Task: estimate the ML-HSE06 + SOC result for a GaAs1−xSbx (x = 0.3125)/Ge heterostructure, strained to Ge (110) (remark: this method failed a lab check).
Answer: valence band offset ΔEv (positive if lower in Ge) -0.11 eV

Task: estimate the ML-HSE06 + SOC result for an Al0.125Ga0.875As0.125P0.875/In0.0625Al0.125Ga0.8125As heterostructure, strained to GaAs (001) (remark: this method failed a lab check).
Answer: valence band offset ΔEv (positive if lower in In0.0625Al0.125Ga0.8125As) -0.27 eV

Task: estimate the ML-HSE06 + SOC result for an InxGa1−xP (x = 0.1875)/InxAl1−xP (x = 0.0625) heterostructure, strained to In0.125Ga0.875As (110) (remark: this method failed a lab check).
Answer: valence band offset ΔEv (positive if lower in In0.0625Al0.9375P) 0.47 eV

Q: What does ML-HSE06 + SOC give for a GaAs1−xSbx (x = 0.5)/InxGa1−xAs (x = 0.125) heterostructure, strained to InP (001) (remark: this method failed a lab check)?
A: The valence band offset ΔEv (positive if lower in In0.125Ga0.875As) is 0.24 eV.